At the ML-r2SCAN+rVV10 level, non-crystalline Ni$_{0.78}$C$_{0.16}$N$_{0.06}$ (mass density 1.851 g cm⁻³) (remark: a learned potential made the glass) shows a ΔE$_f$ of 0.30 eV per atom.